# Learned estimates of DFT results (not calculations)

Calculations on the (100) surface of Ba2Ca2GaPt (C2/c) with an ML model of the study of adsorption in HSE06 (starting from r2SCAN's structures) yield an adsorption energy of H by HSE06 of -0.6 eV.
With an ML model of the study of adsorption in HSE06 (starting from r2SCAN's structures), we obtain for the (001) surface of Si3GeBi (Pnma) an adsorption energy of CH3 by HSE06 of 0.7 eV.